Surrogate-model predictions

Calculations on orthorhombic ZrSi(010)/orthorhombic RuAs2(101) with surrogate r2SCAN+rVV10 (remark: this method failed a lab check: work of separation) yield a work of separation of 2.61 J m-2. Calculations on cubic HfMo2(110)/cubic HfB12(110) with surrogate r2SCAN+rVV10 yield a work of separation of 6.68 J m-2.